Machine-learning estimates for real and hypothetical materials:

[ML-DFT-r2SCAN] Fe1 Ti2 W7 [P4/mmm, no. 123]: permittivity at 633 nm (ε1) = -1
[ML-r²SCAN+rVV10] Ba3 Cu1 P2 Se2 [Fmm2, no. 42]: magnetic moment = 0.00 μB per atom
[ML-DFT-r2SCAN] Ag1 Co4 Sc1 [F-43m, no. 216]: largest spin moment within a sphere = 1.9 μB
[ML-DFT-r2SCAN] InLaPd2Ga2 [P-3m1]: resistivity times mean free path = 12 ×10⁻¹⁶ Ω m²
[ML-DFT-r2SCAN] C2 Gd1 Rh1 [Cmcm, no. 63]: elastic constant (C33) = 355 GPa
[ML-r²SCAN shifted to the HSE06 gap] Ca2 Np1 O4 [Pbam, no. 55]: onset of direct absorption at 10 per μm = 4.7 eV
[ML-r²SCAN+U and HSE06] Ag1 F6 Mn1 Rh1 [P312, no. 149]: birefringence = 0.05
[ML-DFT-r2SCAN] NaLi5Cl6 [C2/m]: electron density of states mass = 0.5 m_e